Within ML-r²SCAN+rVV10 with HSE06 band edges, tetragonal ZnGa2Se4 (100)/hexagonal MoS2 (0001) is found to have a valence band lineup (film measured from the substrate) of -1.33 eV.
Within ML-r²SCAN+rVV10 with HSE06 band edges, monoclinic AlNbO4 (001)/trigonal SiO2 (10-10) is found to have a valence band lineup (film measured from the substrate) of 0.46 eV.
Within ML-r²SCAN+rVV10 with HSE06 band edges, tetragonal ZrO2 (001)/ferroelectric orthorhombic ZrO2 (100) is found to have a valence band lineup (film measured from the substrate) of -0.27 eV.
Within ML-r²SCAN+rVV10 with HSE06 band edges, rhombohedral LaCuO2 (01-12)/tetragonal Cu2WS4 (001) is found to have a valence band lineup (film measured from the substrate) of 0.79 eV.
Within ML-r²SCAN+rVV10 with HSE06 band edges, cubic RbMnF3 (100)/orthorhombic LaYO3 (001) is found to have a valence band lineup (film measured from the substrate) of -0.70 eV.
Within ML-r²SCAN+rVV10 with HSE06 band edges, cubic SrO (100)/rhombohedral Sb2Te3 (0001) is found to have a valence band lineup (film measured from the substrate) of -0.62 eV.
Within ML-r²SCAN+rVV10 with HSE06 band edges, SiC (110) [F-43m]/cubic Ge (100), coincidence cell 3 is found to have a valence band lineup (film measured from the substrate) of -1.66 eV.
cubic MgAl2O4 (110)/cubic CdTe (100) was studied in ML-r²SCAN+rVV10 with HSE06 band edges, where its valence band lineup (film measured from the substrate) equals -3.01 eV.
Within ML-r²SCAN+rVV10 with HSE06 band edges, I4/mmm Sr2ZnN2(001) on I4/mmm Sr2TiO4(001) is found to have a valence band lineup (film measured from the substrate) of 2.11 eV.
Within ML-r²SCAN+rVV10 with HSE06 band edges, SiO2 (001) [P4_12_12]/rhombohedral RbLuO2 (10-14) is found to have a valence band lineup (film measured from the substrate) of -2.70 eV.
R-3m Bi2Te2S(0001) on Cmce BaSiN2(010) was studied in ML-r²SCAN+rVV10 with HSE06 band edges, where its valence band lineup (film measured from the substrate) equals -0.68 eV.
rhombohedral RbLuO2 (0001)/half-Heusler YPtSb (100), coincidence cell 2 was studied in ML-r²SCAN+rVV10 with HSE06 band edges, where its valence band lineup (film measured from the substrate) equals -0.42 eV.
orthorhombic Sb2S3 (100)/monoclinic SrNb2O6 (010), coincidence cell 2 was studied in ML-r²SCAN+rVV10 with HSE06 band edges, where its valence band lineup (film measured from the substrate) equals 2.26 eV.
rhombohedral IrF3 (10-14)/HgS (110) [F-43m] was studied in ML-r²SCAN+rVV10 with HSE06 band edges, where its valence band lineup (film measured from the substrate) equals -0.01 eV.
orthorhombic Sr3Sn2O7 (100)/cubic LuNiSb (110) was studied in ML-r²SCAN+rVV10 with HSE06 band edges, where its valence band lineup (film measured from the substrate) equals -3.98 eV.
Within ML-r²SCAN+rVV10 with HSE06 band edges, trigonal SnSe2 (0001)/cubic K2O (111) is found to have a valence band lineup (film measured from the substrate) of -0.49 eV.